1. K<sub>4</sub>Nb<sub>2</sub>Sn<sub>8</sub>O<sub>23</sub> (P-1, triclinic): ML-DFT-r2SCAN shear modulus G 36.9 GPa
2. NaCrP<sub>2</sub>S<sub>7</sub> (C2, monoclinic), 300 K: ML-DFT-r2SCAN monoisotopic lattice thermal conductivity 0.79 W m-1 K-1
3. Si<sub>0.75</sub>Ge<sub>0.21875</sub>Sn<sub>0.03125</sub>/Si<sub>0.25</sub>Ge<sub>0.6875</sub>Sn<sub>0.0625</sub> heterostructure grown on Si<sub>0.5625</sub>Ge<sub>0.4375</sub>(001): ML-HSE06 + spin-orbit coupling (remark: this method failed a lab check) E<sub>c</sub>(second layer) - E<sub>c</sub>(first layer) 0.26 eV
4. Ru (P6<sub>3</sub>/mmc, hexagonal), Pt at infinite dilution: ML-DFT-r2SCAN solution energy E<sub>sol</sub> (elemental solute reference) 0.10 eV